Machine-learning estimates, not calculations

Within ML-estimated hybrid DFT (HSE06), a defect pair of interstitial Cl and interstitial H in 4H-SiC is found to have an E_b (energy cost of separating the pair) for (Cl_i–H_i)^× formed from Cl_i^• + H_i′ of 1.48 eV.

Y migration by the vacancy mechanism in TiO2 (P42/mnm) (rutile, on Ti's site, paired with a vacancy of Ti, charge -5) was studied in ML-estimated DFT (r2SCAN), where its migration barrier equals 2.01 eV.